# A fitted model's guesses for real and hypothetical materials (not simulated directly)

Crystal; Space group; System; Method; Remark; Result
InP/Ga0.8125Al0.1875As interface, strained to Ge (110); -; -; ML-HSE06 + spin-orbit coupling; this method failed a lab check; band offset VBM(first layer) − VBM(second layer) -0.11 eV
LiH; Pm-3m; -; ML-HSE06; -; estimated bandgap energy 3.46 eV
Mo2NiCuO8; P2/c, No. 13; migration of the O vacancy, ion charge: -2, path: the easiest; ML-HSE06 on a learned potential's paths; -; activation barrier for hopping 0.91 eV
Rb2OHI(001) slab; P4mm, No. 99; from the bulk band edges; ML-HSE06; -; valence band maximum below the vacuum level 5.54 eV
Ag(111) on a Hf-terminated HfB2(0001) substrate; -; -; ML-r2SCAN+rVV10; this method failed a lab check; work of separation (WoS) 3.31 J/m^2
YbCu18Ag6Te3Se8; P-1; -; ML-r²SCAN; -; B0 53 GPa
CeGeSiO5; P212121, No. 19; -; ML-HSE06; -; estimated bandgap energy 3.35 eV
Ni3GeS5; I-4m2; -; ML-r²SCAN; -; room-temperature resistivity 53 micro-ohm cm
a-GeSbTe (atomic ratio Ge:Sb:Te = 21:39:40); -; -; ML-r2SCAN+rVV10; a learned potential made the glass; density 5.81 g/cm^3
PtIr4Rh4; I4/mmm, No. 139; -; ML-r²SCAN; -; formation energy per atom 0.01 eV per atom
PbMg3Y3O5; Cm, No. 8; -; ML-r²SCAN; -; ωp 2.76 eV
Li3Mg2Rh3Si4O16; C2/m; neutral O vacancy, O-rich; ML-r2SCAN+U; -; formation energy 4.10 eV
calcium tellurite; Pnma, No. 62; Te/Ca site exchange, charge: 0; ML-r²SCAN; -; formation energy of a close antisite pair 2.59 eV
TaZnO3F; P-1, No. 2; H_i center, in the growth that favours it most; ML-r2SCAN with HSE06 band edges; further charges may be stable; energy of defect formation with the Fermi level at the gap centre 0.43 eV
MgAgLaTe3; P21/m, No. 11; -; ML-r2SCAN+rVV10; -; average electron effective mass 0.46 m₀
Pd2SnCa2Se6S; P212121, No. 19; at 300 K; ML-r2SCAN+rVV10; -; lattice thermal conductivity κl in the absence of isotopic disorder 0.82 W m-1 K-1
La2PbSe3; P-3m1, No. 164; -; ML-r2SCAN+rVV10; -; B0 54 GPa
InSc3N4; Pm-3m, No. 221; -; ML-r²SCAN; -; formation energy per atom -1.55 eV per atom
a-GePTeSe (atomic ratio Ge:P:Te:Se = 4:21:45:30); -; -; ML-r2SCAN+rVV10; a learned potential made the glass; density 4.73 g/cm^3
Ima2 Ca2Ga2O5(010) on F-43m AlP(110); -; -; ML-r2SCAN+rVV10; this method failed a lab check; work of interfacial separation 2.17 J/m^2
MoNb2Ti3(001) slab; P4/mmm, No. 123; -; ML-r²SCAN; -; WF 3.49 eV
osmium in platinum at 800 K; -; -; ML-r²SCAN; -; GB segregation free energy 0.02 eV
SnTeS; P21/c, No. 14; Ga_i center; an ML model of the study of a defect (r2SCAN+rVV10, against HSE06's band edges); further charges may be stable; defect formation enthalpy at mid-gap EF under the growth conditions most favourable to the defect 1.35 eV
GaTm2Ge; P21/m, No. 11; -; ML-r²SCAN; -; room-temperature resistivity 35.0 micro-ohm cm